Surrogate-model predictions for materials that may not exist:

With ML-r2SCAN meta-GGA, we obtain for Na3InF8 (P1) an enthalpy of formation of -2.47 eV per atom.
With ML-r2SCAN meta-GGA, we obtain for the (001) surface of Hf4Ni (I4/m) an electron work function of 3.86 eV.
Calculations on Mg2CoVO6 (Fm-3m) with ML-HSE06 hybrid DFT yield an enthalpy of formation of -2.12 eV per atom.
Calculations on Gd2Si5Ni10S7 (P4/nmm) with ML-r2SCAN meta-GGA (remark: without LO-TO splitting) yield a highest phonon wavenumber at q = 0 (without LO–TO splitting) of 525 cm⁻¹.
Calculations on TlPrMo2O8 (Pbcn) with ML-r²SCAN+U yield an enthalpy of formation of -2.36 eV per atom.
Calculations on melt-quenched amorphous Al0.46Ta0.28Ti0.17Hf0.09O1.91 with ML-r2SCAN meta-GGA (remark: a learned potential made the glass) yield a low-frequency dielectric constant of 14.7.
Calculations on amorphous Hf49Al32Zr19 oxide with ML-r²SCAN+rVV10 (remark: a learned potential made the glass) yield a ΔE_f of -3.58 eV per atom.
Calculations on V_O in CaBiO2Br (P21/m) with ML-r²SCAN with HSE06 band edges (remark: further charges may be stable) yield an ε(0/−) − E_v of 3.84 eV.
With ML-r2SCAN meta-GGA, we obtain for the (0001) facet of Ti6Ga2C (P-3m1) a surface energy γ of 1.99 J m-2.
Calculations on the (210) facet of SrIn2GeO6 (I41/acd) with ML-r2SCAN meta-GGA yield a surface energy γ of 1.15 J m-2.
With ML-DD-RSH-CAM, we obtain for Zr_Pa in ZnPa2O6 (P-31m) (remark: further charges may be stable) an ε(0/−) − E_v of 3.03 eV.
Calculations on the (10-11) facet of Y3CuAl5 (P-62m) with ML-r2SCAN meta-GGA yield a surface energy γ of 1.44 J m-2.
Calculations on V_O^{0} in Mg3SnO (C2/c) (oxygen chemical potential at its upper limit) with ML-r2SCAN meta-GGA yield a defect formation energy of 6.03 eV.
Calculations on the (111) facet of Ti2RuB2 (P4/mbm) with ML-r2SCAN meta-GGA yield a surface energy γ of 3.28 J m-2.
Calculations on Gd2Te3O12 (R-3) with ML-r2SCAN meta-GGA yield an effective mass (holes) of 10.5 m₀.
With ML-r²SCAN with HSE06 band edges, we obtain for N on P's site in YP5 (P21/m) (in the growth that favours it most) (remark: further charges may be stable) a defect formation energy with E_F halfway between the VBM and CBM of 1.60 eV.